| Crystal | Symmetry | Case | Theory | Remark | Result |
|---|---|---|---|---|---|
| Sr3Ge5Se6S3 | No. 12 | (20-1) surface plane | ML-r2SCAN+rVV10 | - | surface energy 0.40 J/m² |
| fresnoite (TiBa2Si2O8) | - | chlorine substituting for oxygen, in the growth that favours it most | ML-r2SCAN with HSE06 band edges | further charges may be stable | formation energy with Fermi level in mid gap 0.43 eV |
| Sr2CaGe | Pnma | neutral Sr vacancy, Sr-rich | ML-r2SCAN meta-GGA | - | formation energy 1.30 eV |
| InCu2GeBiTe5 | No. 5 | (100) surface plane | ML-r2SCAN+rVV10 | - | work function 4.66 eV |
| C16H13Cl5CuN4 | No. 2 | - | ML-r2SCAN+rVV10 | - | formation energy -0.14 eV per atom |
| Ca3UN4 | Fmm2 | - | ML-r2SCAN meta-GGA | without LO-TO splitting | highest zone-center phonon 657 cm⁻¹ |
| amorphous N76Sc24 oxide | - | - | ML-r2SCAN+rVV10 | a learned potential made the glass | Young's modulus 44.9 GPa |
| SnBe4GeAs5P | No. 33 | (110) surface plane | ML-r2SCAN meta-GGA | - | surface energy 0.80 J/m² |
| Ba2GaC2O6F3 | No. 60 | - | ML-r2SCAN meta-GGA | - | shear modulus 30.2 GPa |
| amorphous Ga0.8Sc0.2O1.09N0.27/Si stack | - | - | ML-r2SCAN with hybrid band edges | a learned potential made the glass; this method failed a lab check | electron barrier -0.12 eV |
| Pnma Sb2Se3(100) on Pmc21 InGaN2(110) [wurtzite (10-10)] | - | - | ML-r2SCAN+rVV10 with HSE06 band edges | - | valence offset (film less substrate) 0.76 eV |
| amorphous silicon-carbon-oxygen-hydrogen (11 at.% Si, 36 at.% C, 20 at.% O and 33 at.% H, 2.329 g/cc) | - | - | ML-r2SCAN meta-GGA | a learned potential made the glass | static dielectric constant 5.91 |
| Hg7MgO8 | No. 156 | at 300 K | ML-r2SCAN meta-GGA | - | isotopically pure lattice thermal conductivity 1.14 W/(m K) |
| interface between Cd(0001) and Mg2SiO4(100) (olivine type) | - | - | ML-r2SCAN+rVV10 | this method failed a lab check | work of separation 0.69 J/m² |
| MgAs2O6 | No. 162 | - | ML-r2SCAN meta-GGA | - | mean lattice thermal conductivity with one isotope of each element at 300 K by the Boltzmann equation in r2SCAN 19.7 W/(m K) |
| Cu3Sb9WSe11 | No. 139 | - | ML-r2SCAN+rVV10 | - | formation energy -0.12 eV per atom |
| Ta3Sb2S6 | No. 193 | - | ML-r2SCAN meta-GGA | - | predicted band gap 0.00 eV |
| amorphous arsenic-antimony-sulfur (48 at.% As, 14 at.% Sb and 38 at.% S) | - | - | ML-r2SCAN+rVV10 | a learned potential made the glass | formation energy -0.02 eV/atom |
| Li4Pu2Hg9Te6I18 | Fdd2 | - | ML-r2SCAN+rVV10 | - | formation energy -0.69 eV per atom |
| Mo6La2S9 | No. 2 | (001) surface plane | ML-r2SCAN+rVV10 | - | ionization energy 4.52 eV |
| Sc solute in Rh at 700 K | - | - | ML-r2SCAN meta-GGA | - | free energy of segregation to grain boundaries -0.45 eV |
| interface between Sb(0001) and Sr2TiO4(001) (K2NiF4 type) | - | - | ML-r2SCAN+rVV10 | this method failed a lab check | work of separation 0.36 J/m² |
| elemental silicon | No. 194 | gallium substitutional, in the growth that favours it most | ML-r2SCAN with HSE06 band edges | further charges may be stable | formation energy with Fermi level in mid gap 0.31 eV |
| BiTmO4 | No. 15 | at 300 K | ML-r2SCAN meta-GGA | - | isotopically pure lattice thermal conductivity 4.0 W/(m K) |